Estimates for ideal, clean interfaces

1. P4/mbm Nb3B2(110) on P63/mmc Cr2AlC(0001): estimated r²SCAN+rVV10 work of separation 5.22 J/m²
2. film of cubic LuMg(100) on scheelite-type CaZnF4(101): estimated r²SCAN+rVV10 (remark: this method failed a lab check: work of separation) work of separation 2.89 J/m²
3. film of trigonal SiTe2(01-11) on cubic TlBr(110): estimated r²SCAN+rVV10 (remark: this method failed a lab check: work of separation) work of separation 0.22 J/m²
4. P-3m1 AgScSe2(10-14) on Fd-3m Si(100): estimated r²SCAN+rVV10 work of separation 1.76 J/m²